Estimated by a model fitted to DFT

Within ML-estimated HSE06, an O_i-Ni_Hf pair in monoclinic hafnium oxide (P21/c, No. 14) (remark: shallow levels aren't counted) is found to have a transition level below conduction band (+1/0) of 4.64 eV.
Within ML-predicted HSE06, C on O's site next to interstitial O in monoclinic ZrO2 (P21/c) (remark: shallow levels aren't counted) is found to have a transition level below conduction band (-2/-4) of 1.31 eV.